# Properties predicted by machine learning for materials that may not exist

Calculations on H$_{30}$C$_{24}$N$_{3}$Cl$_{3}$O$_{5}$ [P2$_{1}$/c, monoclinic] with ML-r²SCAN + SOC yield a valence spin splitting coefficient α of 0.0000 eV Å.

With ML-r²SCAN + SOC, we obtain for KAgYF5 [C2/c] a valence spin splitting coefficient α of 0.0000 eV Å.

With ML-r²SCAN + SOC, we obtain for BiBr$_{3}$ [R$\bar{3}$, rhombohedral] a valence spin splitting coefficient α of 0.0000 eV Å.

With ML-r²SCAN + SOC, we obtain for GdRhI4Cl2 [P4bm] a valence spin splitting coefficient α of 0.1479 eV Å.

Calculations on TlCs$_{2}$Br$_{5}$ [I4mm, tetragonal] with ML-r²SCAN + SOC yield a valence spin splitting coefficient α of 0.1387 eV Å.

With ML-r²SCAN + SOC, we obtain for CdCs$_{2}$At$_{2}$Cl$_{2}$ [I4/mmm, tetragonal] a valence spin splitting coefficient α of 0.0000 eV Å.

With ML-r²SCAN + SOC, we obtain for InAg$_{5}$F$_{8}$ [C2/m, monoclinic] a valence spin splitting coefficient α of 0.0000 eV Å.

Calculations on ZrMgCsF$_{7}$ [Cmcm, orthorhombic] with ML-r²SCAN + SOC yield a valence spin splitting coefficient α of 0.0000 eV Å.

Calculations on Nb$_{2}$Ba$_{3}$Li$_{6}$O$_{11}$ [Pmma, orthorhombic] with ML-r²SCAN + SOC yield a valence spin splitting coefficient α of 0.0000 eV Å.

Calculations on AlTl$_{2}$NaF$_{6}$ [Fm$\bar{3}$m, cubic] with ML-r²SCAN + SOC yield a valence spin splitting coefficient α of 0.0000 eV Å.

Calculations on YCO [C2/m, monoclinic] with ML-r²SCAN + SOC yield a valence spin splitting coefficient α of 0.0000 eV Å.

Calculations on GaBaIO$_{6}$ [P$\bar{3}$1c, trigonal] with ML-r²SCAN + SOC yield a valence spin splitting coefficient α of 0.0000 eV Å.

With ML-r²SCAN + SOC, we obtain for AgYSiS$_{3}$ [Cmcm, orthorhombic] a valence spin splitting coefficient α of 0.0000 eV Å.

Calculations on CuNaGeBr$_{6}$ [P312, trigonal] with ML-r²SCAN + SOC yield a valence spin splitting coefficient α of 0.1591 eV Å.

With ML-r²SCAN + SOC, we obtain for BaAlO$_{5}$As [C2/m, monoclinic] a valence spin splitting coefficient α of 0.0000 eV Å.

With ML-r²SCAN + SOC, we obtain for Ca$_{2}$MgCl$_{6}$ [Pc, monoclinic] a valence spin splitting coefficient α of 0.0772 eV Å.

Calculations on H$_{13}$C$_{17}$N$_{6}$ [Cmcm, orthorhombic] with ML-r²SCAN + SOC yield a valence spin splitting coefficient α of 0.0000 eV Å.

Calculations on MoZnF$_{8}$ [P4/nmm, tetragonal] with ML-r²SCAN + SOC yield a valence spin splitting coefficient α of 0.0000 eV Å.

With ML-r²SCAN + SOC, we obtain for Nb$_{2}$MnO$_{6}$ [C2/c, monoclinic] a valence spin splitting coefficient α of 0.0000 eV Å.

With ML-r²SCAN + SOC, we obtain for RbAl9O14 [P21/c] a valence spin splitting coefficient α of 0.0000 eV Å.

With ML-r²SCAN + SOC, we obtain for In$_{2}$CaAs$_{2}$ [P6$_{3}$/mmc, hexagonal] a valence spin splitting coefficient α of 0.0000 eV Å.

Calculations on La$_{3}$Na$_{4}$SbS$_{8}$ [R$\bar{3}$m, rhombohedral] with ML-r²SCAN + SOC yield a valence spin splitting coefficient α of 0.0000 eV Å.

Calculations on Ac$_{6}$O$_{5}$F$_{8}$ [P1, triclinic] with ML-r²SCAN + SOC yield a valence spin splitting coefficient α of 0.1359 eV Å.

Calculations on HgAg$_{2}$GeF$_{8}$ [I$\bar{4}$, tetragonal] with ML-r²SCAN + SOC yield a valence spin splitting coefficient α of 0.1513 eV Å.